Machine-learning estimates, not calculations

{"compound": "MoN-terminated molybdenum mononitride (11−20)–Pt3Sn(111) interface", "method": "surrogate r²SCAN+rVV10", "remark": "this method has passed no lab check, and failed one on pairs that react", "work of separation (WoS) [J/m2]": 2.9}
{"compound": "scandium monosilicide (111) [Cmcm] deposited on MgPd(111) [Pm-3m]", "method": "surrogate r²SCAN+rVV10", "work of interfacial separation [J/m2]": 2.5}
{"compound": "indium arsenide (110) [F-43m] deposited on copper indium diselenide (101) [I-42d]", "method": "surrogate r²SCAN+rVV10", "work of interfacial separation [J/m2]": 0.6}
{"compound": "thallium chloride (110) [Pm-3m] deposited on Bi2In4S9(001) [P21/m]", "method": "surrogate r²SCAN+rVV10", "work of interfacial separation [J/m2]": 0.6}
{"compound": "Pna21 MgGeN2(010) on C2/c NdNbO4(010)", "method": "surrogate r²SCAN+rVV10", "work of interfacial separation [J/m2]": 2}
{"compound": "tantalum nitride (11-20) [P-6m2] deposited on divanadium carbide (110) [Pbcn]", "method": "surrogate r²SCAN+rVV10", "work of interfacial separation [J/m2]": 5}
{"compound": "lanthanum monotelluride (100) [Fm-3m] deposited on lanthanum tristannide (110) [Pm-3m]", "method": "surrogate r²SCAN+rVV10", "work of interfacial separation [J/m2]": 1.1}
{"compound": "dititanium nitride (101)–nickel(111) interface", "method": "surrogate r²SCAN+rVV10", "remark": "this method has passed no lab check, and failed one on pairs that react", "work of separation (WoS) [J/m2]": 3.6}